Approximate values from a learned model for known or invented materials (not calculations)

[ML-r²SCAN+rVV10 with HSE06 band edges] Ni(001) on InTaO4(010) (wolframite structure): electron barrier = 1.78 eV
[ML-DFT (r2SCAN)] Dy3CuSeS7 [P63]: mean electron effective mass = 0.72 electron masses
[an ML model of a learned potential] amorphous LaSiAlTaOx (La:Si:Al:Ta = 39:39:16:6): density = 4.53 g/cm³
[ML-r²SCAN+rVV10 with HSE06 band edges] P63/mmc LiNbO2(0001)/P-4m2 Ga2AsP(100) [zincblende (110)]: valence offset (film less substrate) = 1.07 eV
[ML-r²SCAN with hybrid band edges] 4H-SiC with an a-Be0.9Hf0.1O1.1 overlayer (remark: a learned potential made the glass; this method failed a lab check): electron barrier = 1.82 eV
[ML-hybrid DFT (HSE06)] Cr2GeO4 [Fddd], (013) facet, from the bulk band edges: ionization potential = 6.19 eV
[ML-r²SCAN+U+rVV10 and HSE06] Na2Co(AsO4)(CO3) [P21/m]: electronic permittivity = 2.85
[ML-r²SCAN+rVV10] Zn2GeSe3 [P1], (10-1) facet, from the bulk band edges: ionization potential = 5.34 eV
[ML-optB86b-vdW] In2Ga6Co4Ni3 [Cmcm]: predicted band gap = 0.00 eV
[ML-r²SCAN+D3] amorphous Ge–As–Te–Se (9 at.% Ge, 5 at.% As, 25 at.% Te and 61 at.% Se) (remark: a learned potential made the glass): formation energy = 0.01 eV/atom
[ML-HSE06 + spin-orbit coupling] InAlAs (50% In)/HgMgSe (31.25% Hg) heterojunction, (001) orientation, at the in-plane lattice constant of GaSb (remark: this method failed a lab check): hole barrier from the first layer into the second = 0.88 eV
[ML-DFT (r2SCAN)] MgNiSn [Pnma]: resistivity at 300 K = 17.8 μΩ cm
[ML-r²SCAN, quasi-harmonic to first order] K3NaAl2Fe2Si8O24 [P-1]: mean linear thermal expansion at 300 K by r2SCAN = 9.0 10⁻⁶/K
[ML-DFT (r2SCAN)] BaSrNi13As7 [Cm]: bulk modulus = 123 GPa
[ML-DFT (r2SCAN)] AgBiMnS3 [P212121]: shear modulus = 13.5 GPa
[an ML model of a learned potential] amorphous As18Ga6Se50Te26: density = 4.77 g/cm³
[ML-r²SCAN+rVV10] Pm-3m CsAu(110) deposited on Fm-3m Yb(110) (remark: this method failed a lab check): work of separation = 1.08 J/m²
[ML-PBEsol + spin-orbit coupling] SiBa2 [C2/m]: resistivity at 300 K = 157 μΩ cm
[ML-DFT (r2SCAN)] Rh3SbS6 [R3]: shear modulus = 48.7 GPa
[ML-r²SCAN+rVV10 with HSE06 band edges] P-62m TaN(10-10) on F-43m SiGe(110) (remark: this method failed a lab check): electron barrier = 0.75 eV
[ML-r²SCAN+rVV10] TaN(100) contact to 1L SnO: unrelaxed work of separation = 1.64 J/m²
[an ML model of a dielectric-dependent hybrid + spin-orbit coupling] SrSnO3/LaScO3 on KNbO3(001) (remark: this method failed a lab check): hole barrier from the first layer into the second = -0.77 eV
[ML-hybrid DFT (HSE06)] AlSb [P63mc], native aluminum interstitial (Al_i) (remark: further charges may be stable): transition level above valence band (+1/0) = 1.57 eV
[ML-DFT (r2SCAN)] amorphous Ge–Te–Se (26 at.% Ge, 19 at.% Te and 55 at.% Se) (remark: a learned potential made the glass): static dielectric constant = 10.5
[ML-DFT (r2SCAN)] Ag6ZnCr3 [P21/m]: bulk modulus = 101 GPa
[ML-hybrid DFT (HSE06)] RaFeBeN2 [P-1]: predicted band gap = 1.42 eV
[ML-DFT (r2SCAN)] Hf3NiNb2Ta2 [P-6m2]: formation energy = -0.04 eV per atom
[ML-r²SCAN+rVV10 with HSE06 band edges] P-421m BaSe3(100) contacted by Im-3m Ta(110), lattice match 3 (remark: this method failed a lab check): electron barrier = 1.20 eV
[ML-DFT (r2SCAN)] Na2CeAg2S4 [C2/m], at 300 K: isotopically pure lattice thermal conductivity = 1.02 W/(m K)
[ML-DFT (r2SCAN)] largely disordered BeZn on amorphous ZrO2 (remark: a learned potential made the glass; this method failed a lab check): effective work function = 3.71 eV
[ML-r²SCAN with HSE06 band edges] Si(001) contacted by AuCu3, with interfacial Ge (remark: this method failed a lab check): electron barrier = 0.53 eV
[ML-HSE06 + spin-orbit coupling] CdSe/CdSeTe (31.25% Te) heterojunction, (110) orientation, at the in-plane lattice constant of MgS0.3125Te0.6875 (remark: this method failed a lab check): hole barrier from the first layer into the second = -0.37 eV